{"formula": "β-AlInxGa1−xO3 (x = 0.25)/β-AlxIn1−xGaO3 (x = 0.5), strained to β-Ga2O3 (001)", "xc": "an ML model of a dielectric-dependent hybrid with spin–orbit coupling", "remark": "this method failed a lab check", "valence band offset of β-AlIn0.25Ga0.75O3 with respect to β-Al0.5In0.5GaO3 [eV]": -0.36}
{"formula": "KTaO3/KTa0.25Nb0.75O3 on KNbO3(001)", "xc": "an ML model of a dielectric-dependent hybrid with spin–orbit coupling", "remark": "this method failed a lab check", "valence band offset of KTaO3 with respect to KTa0.25Nb0.75O3 [eV]": -0.15}
{"formula": "β-AlGaO3/β-AlxIn1−xGaO3 (x = 0.75), strained to β-In0.25Ga1.75O3 (010)", "xc": "an ML model of a dielectric-dependent hybrid with spin–orbit coupling", "remark": "this method failed a lab check", "valence band offset of β-AlGaO3 with respect to β-Al0.75In0.25GaO3 [eV]": 0.00}
{"formula": "Ba0.5Ca0.5Zr0.75Sn0.25O3/LaGaxSc1−xO3 (x = 0.5), strained to PbTiO3 (001)", "xc": "an ML model of a dielectric-dependent hybrid with spin–orbit coupling", "remark": "this method failed a lab check", "valence band offset of Ba0.5Ca0.5Zr0.75Sn0.25O3 with respect to LaGa0.5Sc0.5O3 [eV]": -0.54}
{"formula": "β-(AlxGa1−x)2O3 (x = 0.375)/β-Al0.5In0.25Ga1.25O3, strained to β-Al0.5In0.5GaO3 (−201)", "xc": "an ML model of a dielectric-dependent hybrid with spin–orbit coupling", "remark": "this method failed a lab check", "valence band offset of β-Al0.75Ga1.25O3 with respect to β-Al0.5In0.25Ga1.25O3 [eV]": -0.17}
{"formula": "β-Al0.75In0.5Ga0.75O3/β-AlGaO3 on β-Al0.25In0.5Ga1.25O3(010)", "xc": "an ML model of a dielectric-dependent hybrid with spin–orbit coupling", "remark": "this method failed a lab check", "valence band offset of β-Al0.75In0.5Ga0.75O3 with respect to β-AlGaO3 [eV]": -0.01}
{"formula": "SrGeO3/Ba0.5Sr0.5TiO3 on NdGaO3(001)", "xc": "an ML model of a dielectric-dependent hybrid with spin–orbit coupling", "remark": "this method failed a lab check", "valence band offset of SrGeO3 with respect to Ba0.5Sr0.5TiO3 [eV]": -0.24}
{"formula": "SrTiO3/BiScO3, strained to K0.5Ag0.5TaO3 (001)", "xc": "an ML model of a dielectric-dependent hybrid with spin–orbit coupling", "remark": "this method failed a lab check", "valence band offset of SrTiO3 with respect to BiScO3 [eV]": -0.60}
{"formula": "NaTaxSb1−xO3 (x = 0.5)/KxAg1−xTaO3 (x = 0.5), strained to BaTiO3 (001)", "xc": "an ML model of a dielectric-dependent hybrid with spin–orbit coupling", "remark": "this method failed a lab check", "valence band offset of NaTa0.5Sb0.5O3 with respect to K0.5Ag0.5TaO3 [eV]": -0.61}
{"formula": "β-AlxIn1−xGaO3 (x = 0.5)/β-(AlxGa1−x)2O3 (x = 0.25), strained to β-Al0.25Ga1.75O3 (−201)", "xc": "an ML model of a dielectric-dependent hybrid with spin–orbit coupling", "remark": "this method failed a lab check", "valence band offset of β-Al0.5In0.5GaO3 with respect to β-Al0.5Ga1.5O3 [eV]": 0.44}
{"formula": "La0.5Y0.5Al0.25Sc0.75O3/BaGeO3, strained to KTa0.75Nb0.25O3 (001)", "xc": "an ML model of a dielectric-dependent hybrid with spin–orbit coupling", "remark": "this method failed a lab check", "valence band offset of La0.5Y0.5Al0.25Sc0.75O3 with respect to BaGeO3 [eV]": -0.09}
{"formula": "β-Al0.75Ga1.25O3/β-Al1.25Ga0.75O3 on β-Al0.25Ga1.75O3(010)", "xc": "an ML model of a dielectric-dependent hybrid with spin–orbit coupling", "remark": "this method failed a lab check", "valence band offset of β-Al0.75Ga1.25O3 with respect to β-Al1.25Ga0.75O3 [eV]": 0.09}
{"formula": "BaxCa1−xHfO3 (x = 0.5)/PbSnO3, strained to KTaO3 (001)", "xc": "an ML model of a dielectric-dependent hybrid with spin–orbit coupling", "remark": "this method failed a lab check", "valence band offset of Ba0.5Ca0.5HfO3 with respect to PbSnO3 [eV]": -0.86}
{"formula": "BaZrO3/SrxPb1−xHfO3 (x = 0.5), strained to PbHfO3 (001)", "xc": "an ML model of a dielectric-dependent hybrid with spin–orbit coupling", "remark": "this method failed a lab check", "valence band offset of BaZrO3 with respect to Sr0.5Pb0.5HfO3 [eV]": -1.14}
{"formula": "β-Ga2O3/β-AlIn0.25Ga0.75O3 on β-Al0.25Ga1.75O3(−201)", "xc": "an ML model of a dielectric-dependent hybrid with spin–orbit coupling", "remark": "this method failed a lab check", "valence band offset of β-Ga2O3 with respect to β-AlIn0.25Ga0.75O3 [eV]": 0.03}
{"formula": "LaIn0.5Y0.5O3/BaSnO3 on BaZr0.25Ti0.75O3(001)", "xc": "an ML model of a dielectric-dependent hybrid with spin–orbit coupling", "remark": "this method failed a lab check", "valence band offset of LaIn0.5Y0.5O3 with respect to BaSnO3 [eV]": 0.60}
{"formula": "β-Al0.75In0.5Ga0.75O3/β-In0.25Ga1.75O3 on β-Al0.5In0.5GaO3(010)", "xc": "an ML model of a dielectric-dependent hybrid with spin–orbit coupling", "remark": "this method failed a lab check", "valence band offset of β-Al0.75In0.5Ga0.75O3 with respect to β-In0.25Ga1.75O3 [eV]": 0.03}
{"formula": "BaxSr1−xHfO3 (x = 0.5)/SrHfxTi1−xO3 (x = 0.5), strained to YInO3 (001)", "xc": "an ML model of a dielectric-dependent hybrid with spin–orbit coupling", "remark": "this method failed a lab check", "valence band offset of Ba0.5Sr0.5HfO3 with respect to SrHf0.5Ti0.5O3 [eV]": -0.28}
{"formula": "Sr0.5Pb0.5TiO3/PbSnO3 on PbSnO3(001)", "xc": "an ML model of a dielectric-dependent hybrid with spin–orbit coupling", "remark": "this method failed a lab check", "valence band offset of Sr0.5Pb0.5TiO3 with respect to PbSnO3 [eV]": 0.32}
{"formula": "KTaxNb1−xO3 (x = 0.75)/NaTaxSb1−xO3 (x = 0.5), strained to SrTiO3 (001)", "xc": "an ML model of a dielectric-dependent hybrid with spin–orbit coupling", "remark": "this method failed a lab check", "valence band offset of KTa0.75Nb0.25O3 with respect to NaTa0.5Sb0.5O3 [eV]": 0.48}
{"formula": "SrHfO3/Ba0.5Sr0.5ZrO3 on LaLuO3(001)", "xc": "an ML model of a dielectric-dependent hybrid with spin–orbit coupling", "remark": "this method failed a lab check", "valence band offset of SrHfO3 with respect to Ba0.5Sr0.5ZrO3 [eV]": -0.05}
{"formula": "β-AlGaO3/β-Al0.5In0.25Ga1.25O3, strained to β-AlIn0.25Ga0.75O3 (−201)", "xc": "an ML model of a dielectric-dependent hybrid with spin–orbit coupling", "remark": "this method failed a lab check", "valence band offset of β-AlGaO3 with respect to β-Al0.5In0.25Ga1.25O3 [eV]": -0.37}
{"formula": "β-AlGaO3/β-(AlxIn1−x)2O3 (x = 0.75), strained to β-Al1.25In0.5Ga0.25O3 (−201)", "xc": "an ML model of a dielectric-dependent hybrid with spin–orbit coupling", "remark": "this method failed a lab check", "valence band offset of β-AlGaO3 with respect to β-Al1.5In0.5O3 [eV]": -0.06}
{"formula": "KNbxSb1−xO3 (x = 0.75)/SrSnO3, strained to BiScO3 (001)", "xc": "an ML model of a dielectric-dependent hybrid with spin–orbit coupling", "remark": "this method failed a lab check", "valence band offset of KNb0.75Sb0.25O3 with respect to SrSnO3 [eV]": 0.54}